According to ML-r²SCAN+rVV10, Cs4ScPu3S8 (I4/mmm) has an estimated band gap of 0.39 eV. According to ML-r2SCAN, Pt3AuZn6 (R-3m) has an estimated band gap of 0.00 eV. According to ML-r²SCAN+rVV10, AuScSnTe3 (Cmcm) has an estimated band gap of 0.05 eV. According to ML-r²SCAN+rVV10, Be2SiS4 (P21) has an estimated band gap of 3.24 eV. According to ML-r²SCAN+rVV10, Na4Li2LuBiCl12 (P-1) has an estimated band gap of 4.62 eV. At the ML-r2SCAN level, MgRhAl6 (P4/mmm) shows an estimated band gap of 0.00 eV. At the ML-r²SCAN+U level, Li2NpPuF8 (I-4) shows an estimated band gap of 1.38 eV. At the ML-r2SCAN level, Al4Ga2Cu2AgAu3S12 (R-3m) shows an estimated band gap of 1.05 eV. At the ML-r2SCAN level, ZrNi4Al2 (P21/m) shows an estimated band gap of 0.00 eV. At the ML-r2SCAN level, TbCu6Al6 (Immm) (remark: 4f levels left out) shows an estimated band gap of 0.00 eV. At the ML-r2SCAN level, Na3Te2N5 (P4/nmm) shows an estimated band gap of 0.69 eV. According to ML-r2SCAN, Sr3Cu2Ga9 (Immm) has an estimated band gap of 0.00 eV. At the ML-r2SCAN level, Pd8B2P (C2/m) shows an estimated band gap of 0.00 eV. At the ML-r²SCAN+rVV10 level, Nb2O3(SO4)2 (R32) shows an estimated band gap of 2.92 eV. At the ML-r2SCAN level, W2MnNi2 (Cmmm) shows an estimated band gap of 0.00 eV. At the ML-r2SCAN level, Ti8ZnBi2 (C2/m) shows an estimated band gap of 0.00 eV.